formula; theory; remark; ΔVth [V]
amorphous SiO2/HfO2 with an oxide layer of 75% Yb and 25% Y; ML-r2SCAN meta-GGA; "a learned potential made the glass; this method failed a lab check; the HfO2 is largely crystalline"; -0.297
a-SiO2/a-HfO2 (oxide layer: 50% Cs + 50% Nb); ML-r2SCAN meta-GGA; "a learned potential made the glass; this method failed a lab check; the HfO2 is largely crystalline"; -1.214
amorphous SiO2/HfO2 with a dipole layer of Ac oxide; ML-r2SCAN meta-GGA; "a learned potential made the glass; this method failed a lab check; the HfO2 is largely crystalline"; -0.599
a-SiO2/a-HfO2 (oxide layer: 75% Ga + 25% Ce); ML-r2SCAN meta-GGA; "a learned potential made the glass; this method failed a lab check; the HfO2 is largely crystalline"; -0.109